Task: estimate the ML-DFT (r2SCAN) result for Rh(SeO$_{4}$)F (#8).
Answer: below-gap reflectance 0.14

Task: estimate the ML-r²SCAN+rVV10 shifted to the HSE06 gap result for Re$_{2}$PoTe$_{3}$Cl$_{5}$ (#9).
Answer: linear absorption coefficient (direct transitions, 589 nm) 7 per μm